Estimates, from a fitted model

For each compound: ML-estimated mean atomic volume [Å³]; ML-estimated melting temperature T_m [K]; ML-estimated rigidity modulus [GPa]
YbGe2Au2: 19.6 1200 24
K9Y3Ti12O32F2: 12.8 1700 67
Bi4I1.4Br0.6O5: 21 1100 20
BaBSbF10: 15.3 630 12
AsH14C4ClO: 10.4 300 4.6
Na3Gd9B8O27: 11.8 1800 50
orthorhombic Rb3TlAu5 (Imma, No. 74): 29 890 11
LiScF4: 11.2 1100 37